crystal	symmetry	method	remark	result
Y6As5P	C2/m, monoclinic	ML-r²SCAN	-	ε2 at 2 eV excluding the intraband (Drude) term 11
ZrOSe	P4/nmm, tetragonal	ML-r²SCAN	-	⟨ħω_LO⟩ 48 meV
Y3HfGe3BAs4O24	P3m1, trigonal	ML-HSE	-	optical anisotropy Δn 0.02
YZnSb3Pd9	Imm2	ML-r²SCAN	-	ε2 at 2 eV excluding the intraband (Drude) term 18
NdCuIn	C2, monoclinic	ML-r²SCAN	-	volume-specific absorption cross-section σ_abs/V of a small sphere in H₂O (700–1350 nm) 5.1 μm²/μm³
Sr3Fe4Pd9Pt2Au2	P4mm, tetragonal	ML-r²SCAN	-	localized surface plasmon resonance quality factor −ε1/ε2 at 633 nm 0.2
Zn2Fe3As	R-3m	ML-r²SCAN	-	ρ × λ (worst axis) 25 ×10⁻¹⁶ Ω m²
CoV2S6	C2/m	ML-r2SCAN+rVV10	-	C11 43 GPa
Ba5AgP	P2_1/m, monoclinic	ML-r²SCAN	-	visible light transmittance of a 10 nm film 54 %
LaY2Rh3	P4/mmm, tetragonal	ML-r²SCAN	-	product of resistivity and electron mean free path along the most favourable axis 15 ×10⁻¹⁶ Ω m²
ScZn2AsN	Cmcm	ML-r²SCAN	-	dip position in the reflection spectrum 557 nm
La3MgZn2Sn6Pd6	P-3m1, trigonal	ML-r²SCAN	-	transverse elastic wave velocity vt 1.8 km s⁻¹
CsNaSF6	P312, trigonal	ML-r2SCAN shifted to the HSE06 gap	-	refractive index at 589 nm 1.5
TlBiOS	P4/nmm, tetragonal	ML-r2SCAN+rVV10 shifted to the HSE06 gap	-	static refractive index n(0) 3.2
Cu2CSb3	P-1, triclinic	ML-r2SCAN+rVV10	-	density of states at the Fermi energy 0.25 per eV per atom
YPt2 on 4H-SiC(000-1)	-	ML-r2SCAN with HSE06 band edges	this method failed a lab check	EF − Ev at the interface 2.0 eV